# Neural-network predictions (not calculations)

[ML-r2SCAN+rVV10] F19ThV3 in R-3m, rhombohedral: estimated band gap = 3.17 eV